Approximate values from a learned model for materials that may not exist.

compound; space group; system; functional; remark; result
Cs2Na2CdHgS4; No. 99; -; ML-r²SCAN+rVV10; -; mh 1.55 m0
Cd2ZnTe3; No. 9; Sm_Te defect, in the growth that favours it most; ML-r²SCAN+rVV10 with HSE06 band edges; further charges may be stable; defect formation energy at mid-gap 2.99 eV
gadolinium digermanate (Gd2Ge2O7); No. 12; (201)-oriented surface, from the bulk band edges; ML-r2SCAN meta-GGA; -; valence band maximum below the vacuum level 7.21 eV
Fm-3m Mg2Sn(111) on C2/m Y2Si2O7(010), fit 2; -; -; ML-r²SCAN+rVV10 with HSE06 band edges; -; valence-band offset (Mg2Sn minus Y2Si2O7) 4.99 eV
La5SiBi2; Pnma; (100) surface; ML-r²SCAN+rVV10; -; work function Φ 2.77 eV
interface between Pb (001) and YAlO3 (100) (orthorhombic perovskite structure); -; -; ML-r²SCAN+rVV10 with HSE06 band edges; -; electron Schottky barrier 3.21 eV
SnGe3S7; No. 18; -; ML-r2SCAN meta-GGA; -; estimated band gap 2.12 eV
Zr3Se5; No. 204; -; ML-r²SCAN+rVV10; -; plasma frequency ωp 2.79 eV